compound & symmetry & functional & remark & result \\
\hline
Ti17S20 & R3m & ML-r2SCAN & - & energy of formation -1.6 eV/atom \\
glassy GaGeTe (atomic ratio Ga:Ge:Te = 7:90:3) & - & ML-r²SCAN with HSE06's shift & a learned potential made the glass; this method failed a lab check & predicted Tauc gap 0.5 eV \\
In0.875Ga0.125As0.4375P0.5625/GaAs0.25Sb0.75 on InP(001) & - & ML-HSE06 with spin–orbit coupling & this method failed a lab check & hole barrier from the first layer into the second -0.8 eV \\
amorphous Al43Ta37Ti20 oxide & - & ML-r²SCAN+rVV10 & a learned potential made the glass & formation energy -3.2 eV/atom \\